ML-r²SCAN+rVV10 gives bilayer CaBr2 (remark: this method failed a lab check) a work of adhesion of 0.173 J m-2.
ML-r²SCAN+rVV10 with HSE06 band edges predicts that 1L WSi2N4/Ta(111) (remark: this method failed a lab check) has an electron injection barrier of 0.15 eV.
ML-r²SCAN+rVV10 with HSE06 band edges gives P41212 SiO2(001) on R-3m KSmS2(0001) (remark: 4f levels left out) a valence band offset (SiO2 relative to KSmS2) of -3.78 eV.
ML-r²SCAN+rVV10 gives HfTeSe4 (P2/m, monoclinic) an average lattice thermal conductivity κL at 300 K without isotope scattering (Boltzmann transport equation, r2SCAN) of 3.7 W m⁻¹ K⁻¹.